Rough figures, taken from calculations and perturbed at random.

For a system consisting of O-site N paired with O-site F in sapphire (aluminium oxide), the approximate HSE06 hybrid DFT transition level above valence band (+2/+1) is about 0.85 eV.
With exchange and correlation described by approximate r2SCAN meta-GGA, the vacancy formation energy for diffusion of the Co(Nb)-V(Nb) complex in bcc niobium metal is about 2.40 eV.
Going by approximate r2SCAN meta-GGA, the segregation energy (from the interior of In0.5Ga0.5P) for Be in place of Ga or In at the interface of In0.5Ga0.5P on GaAs(001) (0.78×10¹⁴ per cm²) should be -0.27 eV.
Within approximate HSE06 hybrid DFT, the transition level below conduction band (+2/-2) for C on O's site next to Ge on Zr's site in monoclinic ZrO2 (P21/c) comes to 1.71 eV.
Note that the approximate r2SCAN meta-GGA top of the highest hop in which the guest moves for diffusion of the F(O)-V(O) complex in β-gallia (q=+3) (remark: The guest and the vacancy have formal charges of one sign, so they may repel, and be kept together only by the definition) is 1.4 eV.
